an ML model of a dielectric-dependent hybrid + SOC predicts that β-Al0.5In0.25Ga1.25O3/β-Al0.5In0.5GaO3 on β-Ga2O3(−201) (remark: this method failed a lab check) has a hole barrier from the first layer into the second of -0.26 eV. an ML model of a dielectric-dependent hybrid + SOC gives LaScO3/SrSn0.5Ti0.5O3, pseudomorphic on SrTiO3(001) (remark: this method failed a lab check) a hole barrier from the first layer into the second of 0.44 eV. an ML model of a dielectric-dependent hybrid + SOC gives LaScO3/SrSnO3, pseudomorphic on Sr0.5Pb0.5Hf0.5Sn0.5O3(001) (remark: this method failed a lab check) a hole barrier from the first layer into the second of 0.62 eV. an ML model of a dielectric-dependent hybrid + SOC gives Ba0.5Sr0.5HfO3/CaHfO3, pseudomorphic on SrTiO3(001) (remark: this method failed a lab check) a hole barrier from the first layer into the second of -0.04 eV. an ML model of a dielectric-dependent hybrid + SOC gives K0.5Ag0.5SbO3/BiScO3 on YScO3(001) (remark: this method failed a lab check) a hole barrier from the first layer into the second of -0.44 eV. an ML model of a dielectric-dependent hybrid + SOC gives Sr0.5Pb0.5Zr0.75Sn0.25O3/SrTiO3, pseudomorphic on La0.5Bi0.5In0.5Y0.5O3(001) (remark: this method failed a lab check) a hole barrier from the first layer into the second of 0.19 eV. an ML model of a dielectric-dependent hybrid + SOC predicts that Sr0.5Pb0.5HfO3/NaTa0.75Nb0.25O3, pseudomorphic on SrZr0.5Ti0.5O3(001) (remark: this method failed a lab check) has a hole barrier from the first layer into the second of 0.82 eV. an ML model of a dielectric-dependent hybrid + SOC gives CaSnO3/KSbO3, pseudomorphic on Ba0.5Ca0.5TiO3(001) (remark: this method failed a lab check) a hole barrier from the first layer into the second of -0.29 eV. an ML model of a dielectric-dependent hybrid + SOC predicts that CaZrO3/YScO3 on La0.5Bi0.5In0.5Lu0.5O3(001) (remark: this method failed a lab check) has a hole barrier from the first layer into the second of -0.58 eV. an ML model of a dielectric-dependent hybrid + SOC gives PbSn0.75Ti0.25O3/YLuO3, pseudomorphic on GdScO3(001) (remark: this method failed a lab check) a hole barrier from the first layer into the second of 0.12 eV. an ML model of a dielectric-dependent hybrid + SOC gives LaAl0.75Lu0.25O3/KNbO3, pseudomorphic on NdGaO3(001) (remark: this method failed a lab check) a hole barrier from the first layer into the second of 0.32 eV. an ML model of a dielectric-dependent hybrid + SOC gives β-Al0.5Ga1.5O3/β-Al0.5In0.25Ga1.25O3 on β-Ga2O3(001) (remark: this method failed a lab check) a hole barrier from the first layer into the second of -0.03 eV. an ML model of a dielectric-dependent hybrid + SOC predicts that BiGaO3/CaHfO3, pseudomorphic on AgNbO3(001) (remark: this method failed a lab check) has a hole barrier from the first layer into the second of 1.21 eV. an ML model of a dielectric-dependent hybrid + SOC gives β-AlIn0.25Ga0.75O3/β-Al1.25In0.25Ga0.5O3 on β-Al0.25In0.25Ga1.5O3(001) (remark: this method failed a lab check) a hole barrier from the first layer into the second of 0.09 eV. an ML model of a dielectric-dependent hybrid + SOC predicts that PbHfO3/Sr0.5Ca0.5HfO3, pseudomorphic on SrZrO3(001) (remark: this method failed a lab check) has a hole barrier from the first layer into the second of 1.22 eV. an ML model of a dielectric-dependent hybrid + SOC gives β-In0.25Ga1.75O3/β-AlGaO3 on β-Al0.75In0.5Ga0.75O3(−201) (remark: this method failed a lab check) a hole barrier from the first layer into the second of 0.22 eV. an ML model of a dielectric-dependent hybrid + SOC predicts that YScO3/KTa0.5Nb0.5O3, pseudomorphic on PrScO3(001) (remark: this method failed a lab check) has a hole barrier from the first layer into the second of -0.14 eV. an ML model of a dielectric-dependent hybrid + SOC gives KNbO3/KTa0.25Nb0.75O3, pseudomorphic on BaZr0.5Ti0.5O3(001) (remark: this method failed a lab check) a hole barrier from the first layer into the second of 0.08 eV. an ML model of a dielectric-dependent hybrid + SOC gives NaSbO3/NaTaO3 on NaSbO3(001) (remark: this method failed a lab check) a hole barrier from the first layer into the second of -0.50 eV. an ML model of a dielectric-dependent hybrid + SOC predicts that BaZrO3/PbSnO3, pseudomorphic on BaZr0.75Sn0.25O3(001) (remark: this method failed a lab check) has a hole barrier from the first layer into the second of -0.69 eV. an ML model of a dielectric-dependent hybrid + SOC gives SrSn0.75Ti0.25O3/Ba0.5Sr0.5Hf0.25Ti0.75O3 on KNbO3(001) (remark: this method failed a lab check) a hole barrier from the first layer into the second of -0.54 eV. an ML model of a dielectric-dependent hybrid + SOC predicts that SrZr0.5Ti0.5O3/SrHfO3, pseudomorphic on SrHfSe3(001) (remark: this method failed a lab check) has a hole barrier from the first layer into the second of 0.29 eV. an ML model of a dielectric-dependent hybrid + SOC predicts that LaGaO3/La0.5Y0.5Al0.75Lu0.25O3, pseudomorphic on BiInO3(001) (remark: this method failed a lab check) has a hole barrier from the first layer into the second of -0.02 eV. an ML model of a dielectric-dependent hybrid + SOC gives PbHfO3/Ba0.5Sr0.5Hf0.25Ti0.75O3, pseudomorphic on BiScO3(001) (remark: this method failed a lab check) a hole barrier from the first layer into the second of 0.71 eV.